Approximate values from a learned model

| formula | space group | functional | estimated band gap including spin-orbit coupling [eV] |
|---|---|---|---|
| BiCAsO6 | P312 | ML-r²SCAN | 2.75 |
| AgTa2S4 | P3m1 | ML-r2SCAN+rVV10 | 0.00 |
| TlCuPaSe3 | Cmcm | ML-r2SCAN+rVV10 | 0.44 |
| Ra5ThAu2Hg2 | P4/mmm | ML-r²SCAN | 0.00 |
| ordered Th2Te0.5S0.5N2 | P3 | ML-HSE | 2.00 |
| calcium perrhenate | P-3m1 | ML-r2SCAN+rVV10 | 4.40 |
| CaPu3Br8 | R-3m | ML-r2SCAN+rVV10 | 0.01 |
| CuInSb | P4/nmm | ML-r²SCAN | 0.00 |